All results below come from a machine-learned surrogate that estimates what the named method would give; none is a calculation or measurement. Some random noise has been added.

Turning to $\mathrm{Co_{Si}}$-$\mathrm{O_{Ge}}$ in zincblende SiGe (chemically ordered alloy), the ML-HSE06 binding energy of the complex (isolated defects minus complex) for neutral pair from neutral constituents amounts to 1.5 eV.
Modelling a film of Cu(111) on aluminium diboride-type MgB2(10-11) with Cl at a dose of 4.4e14 cm^-2 at the interface (remark: not checked against measurements) with ML-r2SCAN, one finds that the relaxed work of adhesion is 0.0 J m-2.
We report the ML-HSE06 binding energy (positive if they attract) (between neutral defects) for an Al–vacancy defect pair (Al<sub>N</sub>–V<sub>O</sub>) in sinoite (disilicon dinitride oxide) as 2.22 eV.
The ML-r2SCAN result for the segregation energy (best interface site versus semiconductor bulk, negative values favour pile-up) of the Mg-on-Si substitution at the interface of TiAl on Si(110) (remark: an idealized interface) is -3.1 eV.
For the dopant segregation energy (positive if the dopant prefers the semiconductor interior to every interface site) of Li at an interstitial site at the Ru/Si(110) interface (remark: an idealized interface), ML-r2SCAN yields about -0.2 eV.
